# Predictions of a model fitted to DFT for possibly hypothetical materials

[ML-r2SCAN+rVV10] Tl4BaSe7 (P4/mbm): mean electron mass = 0.31 m_e
[ML-HSE06 with spin-orbit coupling where it matters, over all directions] ZnGaON (P-1), carriers: electrons: mean electron mass = 0.234 m_e
[ML-r2SCAN+U+rVV10] Na4Li2Cr3I2Br13 (P-1): mean electron mass = 5.9 m_e
[ML-r2SCAN+rVV10] K3Br2Cl (P-3m1): mean electron mass = 0.41 m_e
[ML-r²SCAN] Zn3SrTa2O9 (P63/m): mean electron mass = 0.74 m_e
[ML-r2SCAN+rVV10] C6H26N4O10S2 (P-1): mean electron mass = 1.00 m_e
[ML-r2SCAN+rVV10] RbInGa2Cl8 (R-3): mean electron mass = 0.71 m_e
[ML-r2SCAN+rVV10] Cs3TaTe4 (Pnma): mean electron mass = 1.81 m_e
[ML-r²SCAN] V3Ag4AsPd4O20 (P21): mean electron mass = 2.74 m_e
[ML-r2SCAN+rVV10] Rb2SeI2Br4 (I4/m): mean electron mass = 0.35 m_e
[ML-r2SCAN+rVV10] C4H14F6N8S2Si (P-1): mean electron mass = 6.0 m_e
[ML-r²SCAN] Ag4Sc3InS8 (P21): mean electron mass = 1.10 m_e
[ML-r2SCAN+rVV10] Tl4CdCl6 (P4/mnc): mean electron mass = 0.56 m_e
[ML-r²SCAN] NaSmBi2S6 (P21/c): mean electron mass = 0.61 m_e
[ML-r2SCAN+rVV10] RbLaMgBr6 (P21): mean electron mass = 38 m_e
[ML-HSE06+SOC] ordered ZnTe0.25S0.75 (Pmn21): mean electron mass = 0.196 m_e